All values below are estimates from a machine-learned model of what the named method would give, not calculations or measurements. Some random noise has been added.

If surrogate r2SCAN is used for the In(101)/HfO2(-111) (baddeleyite structure) junction incorporating 5.3 atoms/nm² of N (remark: not checked against measurements), the resulting relaxed separation work is 0.6 J/m2.
For the Co(0001)/tetragonal zirconia-type ZrO2(101) stack with 1.3e15 atoms/cm² of S between the layers (remark: not checked against measurements), we find the surrogate r2SCAN relaxed adhesion energy (work per area to split the interface, minimized over which surface keeps the impurity) to be 0.15 J/m².
The predicted work of separation (relaxed, with the impurity staying on whichever surface gives the lower energy) for a film of Ni(001) on TiO2-ended SrTiO3(001) (cubic perovskite structure) with C at 13.2 atoms per nm² at the interface (remark: this method failed a lab check: a work of adhesion's change between two substrates), using surrogate r2SCAN+rVV10, is 0.8 J/m2.
Within the surrogate r2SCAN approximation, the work of separation (relaxed separated slabs minus the joined interface, per unit area, with the impurity on its preferred side) for Y2O3(110) (bixbyite structure) covered first with a sheet density of 5.1e14 Cl atoms per cm² and then with Cr(110) (remark: not checked against measurements) takes the value 0.7 J/m².
Checked the surrogate r2SCAN relaxed separation energy per unit area for the Bi(0001)/ZrO2(101) (tetragonal zirconia structure) boundary decorated with B at a dose of 1.2e15 cm^-2 (remark: not checked against measurements) and got 0.3 J/m2.
Estimated relaxed film-substrate work of separation for Pt(001)/lithium niobate-type LiNbO3(11-20) with 12.2 atoms/nm² of Si between film and substrate (remark: this method failed a lab check: a work of adhesion's change between two substrates) (surrogate r2SCAN+rVV10): 1.6 J/m2.
With exchange and correlation described by surrogate r2SCAN, the relaxed separation work (lower of the values for leaving the impurity on the film or on the substrate) for the Zn(0001)/Ti-ended Ti5Si3(10-11) (Mn5Si3 structure) boundary decorated with 7.4e14 O atoms per square centimetre (remark: not checked against measurements) is about 0.8 J/m2.
Within surrogate r2SCAN, the work of separation (relaxed separated slabs minus the joined interface, per unit area, with the impurity on its preferred side) for a layer of Cu3Au(111) on a substrate of IrO2(110) (rutile structure) with N at a coverage of 1/3 ML sandwiched between them (remark: not checked against measurements) comes to about 1.0 J/m2.
The entry for the Cu3Au(111)/IrO2(101) (rutile structure) stack with Cr at a dose of 1.0e15 cm^-2 between the layers (remark: this method has passed no lab check, and failed one on pairs that react) records the surrogate r2SCAN+rVV10 relaxed separation work as about 2.9 J/m².
The value we adopt for the surrogate r2SCAN film-substrate work of separation (including relaxation, with the impurity remaining on the surface where it is more stable) of a film of Pb(111) on MgO(110) (rock salt structure) with an amount of F equivalent to 1.07 ML at the interface (remark: not checked against measurements) is about 2.2 J/m².
As for the TiN(001)/C49-type TiSi2(111) boundary decorated with 0.64 ML of O (remark: not checked against measurements), the work of separation (relaxed separated slabs minus the joined interface, per unit area, with the impurity on its preferred side) with surrogate r2SCAN comes out at 0.02 J/m2.
For B-ended aluminium diboride-type NbB2(0001) covered first with 5.2 atoms/nm² of S and then with Cd(0001) (remark: this method has passed no lab check, and failed one on pairs that react), we find the surrogate r2SCAN+rVV10 interfacial work of separation (both surfaces relaxed, impurity retained by the one that binds it more strongly) to be about 0.9 J/m².
Evaluating the work of separation (relaxed separated slabs minus the joined interface, per unit area, with the impurity on its preferred side) for C40-type TaSi2(11-21) covered first with O impurities at 7.8e14 cm⁻² and then with CuAu(101) (remark: not checked against measurements) with surrogate r2SCAN gives 0.8 J/m2.
For the work of adhesion (energy per area to part the interface into relaxed surfaces, leaving the impurity where the energy is lower) of Au(111)/C40-type TaSi2(10-11) with 9.0 Mn atoms per square nanometre between film and substrate (remark: not checked against measurements), surrogate r2SCAN yields 2.16 J/m².
The surrogate r2SCAN+rVV10 data give the relaxed separation work (lower of the values for leaving the impurity on the film or on the substrate) for Ag(111) on OsB2(210) (ruthenium diboride structure) with an amount of P equivalent to 0.89 ML where the two meet (remark: this method has passed no lab check, and failed one on pairs that react) as 1.1 J/m².
We report the surrogate r2SCAN+rVV10 relaxed work of adhesion for the Pt(001)/SrHfO3(001) (orthorhombic perovskite structure) interface after the addition of 13.8 H atoms per square nanometre (remark: this method failed a lab check: a work of adhesion's change between two substrates) as 0.9 J/m².
Result for Ni(001) bonded to rock salt-type TiN(001) with C impurities at 1.4e15 cm⁻² in between (remark: this method has passed no lab check, and failed one on pairs that react), surrogate r2SCAN+rVV10 level, film-substrate work of separation (including relaxation, with the impurity remaining on the surface where it is more stable): 0.6 J/m2.
Based on surrogate r2SCAN+rVV10, the relaxed work of separation (cost per unit area of detaching the film, with the impurity on the more favourable face) for the Ta(110)/MgAl2O4(001) (spinel structure) stack with an amount of N equivalent to 1/3 ML between the layers (remark: this method failed a lab check: a work of adhesion's change between two substrates) is estimated at 0.5 J/m2.
